Machine-learning estimates, not calculations

With ML-estimated r²SCAN+rVV10, we obtain for a tetragonal Ti5Te4 (100)/orthorhombic GdAlO3 (100) junction (remark: this method failed a lab check: work of separation) a work per unit area to separate the interface into two free surfaces of 0.89 J/m2. Calculations on a hexagonal Sr (10-10)/cubic TiC (100) junction with ML-estimated r²SCAN+rVV10 yield a work per unit area to separate the interface into two free surfaces of 1.51 J/m2. With ML-estimated r²SCAN+rVV10, we obtain for a cubic K2Se (110)/cubic K3OI (110) junction a work per unit area to separate the interface into two free surfaces of 0.26 J/m2. With ML-estimated r²SCAN+rVV10, we obtain for an orthorhombic Sr3GeO (010)/tetragonal NiSi3P4 (100) junction a work per unit area to separate the interface into two free surfaces of 1.42 J/m2.